Provenance: each value below was estimated by a machine-learned model emulating the named method, and none was calculated or measured. Some random noise has been added.

Result for W(110) on Ti-ended Mn5Si3-type Ti5Si3(0001) with 3.1e14 atoms/cm² of Cl where the two meet (remark: not checked against measurements), ML-predicted r2SCAN level, relaxed adhesion energy (work per area to split the interface, minimized over which surface keeps the impurity): 1.8 J/m2.
In the case of the Mg-on-Si substitution at the interface of NiGe on SiGe(110) (remark: an idealized interface), the interfacial segregation energy from ML-predicted r2SCAN is -2.6 eV.
Method: ML-predicted r2SCAN+rVV10; property: separation energy per unit area (after relaxation, impurity kept on the side that minimizes the energy); structure: an interface holding H at 2/3 monolayer coverage between Pt(111) and ZrO2(001) (tetragonal zirconia structure) (remark: this method failed a lab check: a work of adhesion's change between two substrates); value: 0.6 J/m2.
The ML-predicted HSE06 value of the neutral complex binding energy for substitutional Mg on the Ge site with an extra Mn atom between lattice sites as its nearest neighbour in SiGe, ordered as zinc blende (the real alloy is random) is about 2.3 eV.
Question: For Ti at an interstitial site placed at the amorphous SiO2-on-Si(001) interface (remark: an idealized interface; a learned potential made the glass), what is the segregation energy per dopant atom in ML-predicted r2SCAN? Answer: -0.1 eV.
The solute segregation energy (energy with the dopant at its preferred interface site less that with it in the semiconductor) for Mo at an interstitial site at the interface that Si(001) forms with ZrNi3 (remark: an idealized interface), according to ML-predicted r2SCAN, is -2.1 eV.
For one Ni atom in an interstitial position and a single Co interstitial on neighbouring sites in SiGe, ordered as zinc blende (the real alloy is random), we find the ML-predicted HSE06 pair dissociation energy (energy needed to split the neutral pair into isolated neutral defects) to be about 0.9 eV.
ML-predicted HSE06 | an extra O atom between lattice sites and an interstitial H atom side by side in cubic BN | binding energy (cost of moving the two defects far apart, all species neutral) | 4.8 eV
In the case of rock salt-type LiF(001) covered first with 9.9e14 F atoms per square centimetre and then with Al(001) (remark: this method failed a lab check: a work of adhesion's change between two substrates), the interfacial work of separation from ML-predicted r2SCAN+rVV10 is 0.6 J/m2.
In ML-predicted HSE06, the neutral-pair binding energy (positive when the pair is more stable than its separate neutral parts) associated with the nearest-neighbour configuration of the N_i defect and C at a site normally held by O in zircon, ZrSiO4 is about 4.56 eV.
For reference, the ML-predicted r2SCAN+rVV10 relaxed work of separation (cost per unit area of detaching the film, with the impurity on the more favourable face) for Cr(110)/SiO2(101) (α-cristobalite structure) with 4.1e14 atoms/cm² of C between film and substrate (remark: this method failed a lab check: a work of adhesion's change between two substrates) is about 0.5 J/m².
For the CrGe/Si(111) interface with a single Ni interstitial (remark: an idealized interface), we find the ML-predicted r2SCAN minimum segregation energy (interface minus semiconductor interior, at the most favourable site) to be -1.4 eV.
The entry for the S_i defect at the SiGe3(001) face beneath a layer of amorphous Dy0.6Hf0.4O1.7 (remark: an idealized interface; a learned potential made the glass) records the ML-predicted r2SCAN segregation energy (minimum dopant energy over interface sites minus its energy within the semiconductor) as about -2.66 eV.
ML-predicted r2SCAN | the Y(0001)/ZrO2(001) (tetragonal zirconia structure) interface after the addition of S at a dose of 1.3e15 cm^-2 (remark: not checked against measurements) | interfacial work of separation (both surfaces relaxed, impurity retained by the one that binds it more strongly) | 0.9 J/m2
For Te on the Ge sublattice placed at the Mo3Si-on-Ge(111) interface (remark: an idealized interface), ML-predicted r2SCAN gives the energy of segregation (dopant at the optimal interface site minus dopant in the semiconductor) as -2.6 eV.
